These calculated values have been blurred a little, so none is exact

{"compound": "monoclinic HfO2", "space_group": "P21/c", "system": "S on O's site next to Sr on Hf's site", "method": "approximate HSE06", "binding energy Eb for Fermi level at the conduction band minimum (positive = bound) [eV]": 0.61}
{"compound": "4H-SiC", "space_group": "P63mc", "system": "Sc on Si's site next to interstitial C", "method": "approximate HSE06", "binding energy Eb for neutral pair from neutral constituents (positive = bound) [eV]": 2.35}